None of the values below was calculated or measured; each is a machine-learned estimate of what the named method would yield. Some random noise has been added.

Property: dopant segregation energy; system: one Zn atom in place of a host Ge atom at the interface of Li (bcc) on Ge(001) (remark: an idealized interface); surrogate r2SCAN value: -1.0 eV.
In the case of the TiSi2/Ge(110) heterointerface hosting As at a site normally held by Ge (remark: an idealized interface), the energy of segregation (dopant at the optimal interface site minus dopant in the semiconductor) from surrogate r2SCAN is about -1.4 eV.
Question: For Pd(111) deposited over H at a dose of 1.2e15 cm^-2 on SiO2(101) (α-cristobalite structure) (remark: not checked against measurements), what is the film-substrate work of separation (including relaxation, with the impurity remaining on the surface where it is more stable) in surrogate r2SCAN? Answer: 0.3 J/m2.
Result for a layer of Sn(100) on a substrate of Nb-ended Nb2AlC(0001) (211 MAX structure) with an amount of S equivalent to 0.60 ML sandwiched between them (remark: not checked against measurements), surrogate r2SCAN level, interfacial work of separation: about 0.58 J/m2.
Checked the surrogate HSE06 neutral-pair binding energy for the nearest-neighbour configuration of substitutional Hf on the Si site and the Pd-on-Zr substitution in zircon, ZrSiO4 and got 0.9 eV.
For the defect-pair binding energy (all species neutral, positive for attraction) of the 1NN complex of La at a site normally held by B with substitutional N on the As site in zinc-blende BAs, surrogate HSE06 yields 3.01 eV.
